According to ML-r2SCAN+rVV10, BiOI monolayer/NiTe$_2$ has a unrelaxed work of separation of 0.2 J/m². According to ML-r2SCAN+rVV10, SnSe monolayer/VS$_2$ has a unrelaxed work of separation of 0.4 J/m².